monoclinic YP5 [P2_1/m], hydrogen in an interstitial position (H(i))
functional: ML-HSE06
remark: further charges may be stable
transition level above valence band (+1/0): 0.7 eV

rhombohedral Ca4Ga5As [R-3m]
functional: ML-r2SCAN+rVV10
shear modulus: 34 GPa

SiO2 (0001) (quartz type)–Be (0001) interface
functional: ML-r2SCAN+rVV10 with HSE06 band edges
electron barrier: 3.4 eV

triclinic Al2Hf7O15 [P-1]
functional: ML-HSE06
predicted band gap: 1.5 eV